Estimates, from a fitted model

# ML-estimated band gap energy [eV]; ML-estimated formation enthalpy [eV/at.]
GeLi4MnMoS8 is 2.02 -1.03
Cs2Na0.95Li0.05YI6 is 3.90 -1.71
RbP2B3S10 is 3.45 -0.60
MnFeSeO6 is 2.02 -1.35
Ni0.4Cu0.6F2 is 3.99 -2.04
GeSb2Zn is 0.54 -0.08
CdGe2Na4S6 is 2.91 -1.01
Na6O29Se2Sr5Ta6 is 3.99 -2.72